Formula  Space group  Functional  Result
cubic BaIrGa3  Pm-3m  ML-r2SCAN meta-GGA  imaginary part of the interband dielectric function at 1.25 eV 11
rhombohedral Rb2HfW3O12  R-3m  ML-r2SCAN meta-GGA  V/N 16 Å³/atom